barium manganese oxide (BaMnO2) (space group Pnma) was studied in ML-r2SCAN, where its r2SCAN-BTE orientationally averaged lattice thermal conductivity at 300 K in the isotopically pure limit equals 3.5 W/mK.
SrI2 (space group P-3m1) (at 300 K) was studied in ML-r2SCAN+rVV10, where its phonon thermal conductivity of the isotopically pure crystal equals 1.58 W/mK.